Machine-learning estimates, not calculations

| Crystal | Method | Remark | Work of separation [J/m2] |
|---|---|---|---|
| P6/mmm LaGa2 (0001) grown on P-3m1 magnesium bromide (0001) | estimated r2SCAN+rVV10 | this method failed a lab check: work of separation | 0.6 |
| Pnma dinickel silicide (100) grown on Fm-3m copper (110) | estimated r2SCAN+rVV10 | - | 4 |
| Pm-3m YbHg (111) grown on Fm-3m praseodymium dihydride (111) | estimated r2SCAN+rVV10 | - | 1.3 |
| Pnma strontium stannate (001) grown on Fm-3m lead sulfide (110) | estimated r2SCAN+rVV10 | - | 1.1 |
| Fm-3m aluminum (111) grown on Pnma dinickel germanide (100) | estimated r2SCAN+rVV10 | - | 2.9 |
| Pm-3m trinickel silicide (110) grown on Fm-3m magnesium oxide (100) | estimated r2SCAN+rVV10 | this method failed a lab check: work of separation | 1.6 |
| P6/mmm YCu5 (0001) grown on P63/mmc chromium antimonide (0001) | estimated r2SCAN+rVV10 | - | 2.2 |
| Fddd titanium disilicide (010) grown on R3m nickel(II) sulfide (10-11) | estimated r2SCAN+rVV10 | - | 2.5 |
| Cmc21 Ag2GeS3 (110) grown on Cmcm calcium sulfate (100) | estimated r2SCAN+rVV10 | - | 0.3 |
| Im-3m chromium (100) grown on R-3 Ba2BiSbO6 (10-14) | estimated r2SCAN+rVV10 | this method failed a lab check: work of separation | 2.2 |
| Pnma platinum silicide (011) grown on Pm-3m nickel monoaluminide (111) | estimated r2SCAN+rVV10 | - | 3.2 |
| P63/mcm Zr5Ge3(0001) on P63mc CdBr2(0001) [4H polytype] | estimated r2SCAN+rVV10 | this method failed a lab check: work of separation | 1 |
| P63/mmc Ru2B3 (10-12) grown on I4/mmm protactinium (110) | estimated r2SCAN+rVV10 | - | 5 |
| Fm-3m Rh(110) on P4mm PbTiO3(100) | estimated r2SCAN+rVV10 | this method failed a lab check: work of separation | 2.1 |
| Fm-3m iridium (100) grown on Pm-3m HoTl (100) | estimated r2SCAN+rVV10 | - | 5.1 |
| Pnma nickel germanide (001) grown on Fm-3m palladium (111) | estimated r2SCAN+rVV10 | - | 3.4 |
| Fm-3m terbium monotelluride (100) grown on Fm-3m yttrium antimonide (100) | estimated r2SCAN+rVV10 | - | 1.1 |
| P21/m titanium trisulfide (001) grown on Cmcm strontium pyrotantalate (010) | estimated r2SCAN+rVV10 | - | 0.3 |
| P-3m1 dititanium oxide (10-10) grown on I-42d magnesium germanium phosphide (001) | estimated r2SCAN+rVV10 | this method failed a lab check: work of separation | 3.4 |
| P6/mmm yttrium diboride (10-11) grown on P6222 niobium disilicide (10-10) | estimated r2SCAN+rVV10 | - | 3.4 |
| P63/mmc technetium (10-11) grown on Pm-3m ruthenium aluminide (111) | estimated r2SCAN+rVV10 | - | 5.2 |
| Pmmn Cu3Al(021) on I4/mcm TlInSe2(110) | estimated r2SCAN+rVV10 | this method failed a lab check: work of separation | 1.3 |
| Pm-3m FeCo (110) grown on Cmce cobalt digermanide (201) | estimated r2SCAN+rVV10 | - | 3.7 |
| Fm-3m iridium (100) grown on I-42d cadmium tin arsenide (100) | estimated r2SCAN+rVV10 | this method failed a lab check: work of separation | 3.2 |
| Fd-3m bismuth iridate (111) grown on C2/m niobium diantimonide (10-1) | estimated r2SCAN+rVV10 | - | 1.2 |
| Pm-3m FeNi3 (111) grown on P-31c Ti3O (0001) | estimated r2SCAN+rVV10 | - | 5.3 |
| P63/m Nb3Te4 (10-10) grown on Fm-3m potassium chloride (110) | estimated r2SCAN+rVV10 | this method failed a lab check: work of separation | 0.5 |
| P63/mmc hafnium (0001) grown on Pm-3m LaMg (110) | estimated r2SCAN+rVV10 | - | 2.5 |
| P4/mmm CoPt(001) on Pm-3m RbCaF3(100) | estimated r2SCAN+rVV10 | this method failed a lab check: work of separation | 0.6 |
| Pm-3m Cu3Au (100) grown on I4/mmm NbPd3 (001) | estimated r2SCAN+rVV10 | - | 4.7 |
| α-MoB-type tungsten monoboride (112) covered by silver (001) | estimated r2SCAN+rVV10 | this method has passed no lab check, and failed one on pairs that react | 2.3 |
| Imm2 Cu2SnTe3(121) on P-62m Pd2Si(11-21) | estimated r2SCAN+rVV10 | - | 1.4 |